Estimated by a model fitted to DFT

crystal & space group & case & theory & remark & result \\
\hline
BeO & P63mc & W migration by the interstitial mechanism, wurtzite, charge +2 & estimated HSE & - & migration barrier 2.22 eV \\
zincblende ZnS & F$\bar{4}$3m & substitutional gallium on the sulfur site paired with substitutional aluminum on the zinc site & estimated HSE & shallow levels aren't counted & (0/+1) level relative to the valence band maximum 1.06 eV \\
InGaZnO$_{4}$ & P2/m & substitutional manganese on the indium site paired with substitutional hafnium on the zinc site, atomically ordered alloy & surrogate HSE & - & binding energy ((Hf$_{Zn}$-Mn$_{In}$)$^{•••}$ from Hf$_{Zn}^{••}$ + Mn$_{In}^{•}$, energy released on pairing) -0.4 eV \\
MgO & - & copper in an interstitial position paired with substitutional iron on the magnesium site & surrogate HSE & shallow levels aren't counted & (0/+1) level relative to the valence band maximum 5.28 eV \\
baddeleyite (ZrO$_{2}$) & - & substitutional titanium on the zirconium site paired with substitutional titanium on the zirconium site & ML-estimated HSE & shallow levels aren't counted & (-1/0) level relative to the valence band maximum 3.68 eV \\
cassiterite (SnO$_{2}$) & - & substitutional zirconium on the tin site paired with substitutional fluorine on the oxygen site & estimated HSE & - & binding energy (neutral pair from neutral constituents, energy released on pairing) 0.18 eV \\
HfZrO$_{4}$ & Pc & substitutional zinc on the zirconium site paired with substitutional barium on the hafnium site, atomically ordered alloy & ML-HSE & shallow levels aren't counted & (-4/-2) level relative to the valence band maximum 2.25 eV \\
AlN & - & substitutional chlorine on the nitrogen site paired with substitutional beryllium on the aluminum site & ML-HSE & - & binding energy (neutral pair from neutral constituents, energy released on pairing) 5.47 eV \\
rutile GeO$_{2}$ & P4$_{2}$/mnm & manganese in an interstitial position paired with fluorine in an interstitial position & ML-predicted HSE & - & binding energy (Fermi energy at mid-gap, energy released on pairing) 1.34 eV \\
4H-SiC & P6$_{3}$mc & substitutional indium on the carbon site paired with substitutional boron on the silicon site & surrogate HSE & - & binding energy ((B$_{Si}$-In$_{C}$)′′ from B$_{Si}$′ + In$_{C}$′, energy released on pairing) 0.44 eV \\
Si & - & potassium in an interstitial position paired with substitutional lithium & ML-estimated HSE & - & binding energy ((Li$_{Si}$-K$_{i}$)$^{•}$ from Li$_{Si}^{×}$ + K$_{i}^{•}$, energy released on pairing) 0.63 eV \\
bixbyite In$_{2}$O$_{3}$ & - & oxygen vacancy defect paired with substitutional hafnium on the indium site & ML-estimated HSE & - & binding energy ((Hf$_{In}$-Vac$_{O}$)$^{•••}$ from Hf$_{In}^{•}$ + Vac$_{O}^{••}$, energy released on pairing) -0.94 eV \\
ZnSe & - & nickel in an interstitial position paired with substitutional barium on the zinc site & estimated HSE & - & binding energy ((Ba$_{Zn}$-Ni$_{i}$)$^{×}$ from Ba$_{Zn}^{×}$ + Ni$_{i}^{×}$, energy released on pairing) 0.13 eV \\
diamond-cubic C & - & diffusion of the S$_{C}$-Vac$_{C}$ complex, singly negative & ML-predicted r²SCAN & - & migration barrier 7.5 eV \\
α-quartz SiO2 & P3221 & Sb on Si's site next to Sn on Si's site & surrogate HSE & - & binding energy (Fermi energy at the conduction band edge, energy released on pairing) -0.95 eV \\
zircon-type ZrSiO$_{4}$ & - & calcium interstitial migration, doubly positive & ML-predicted r²SCAN & - & migration barrier 0.24 eV \\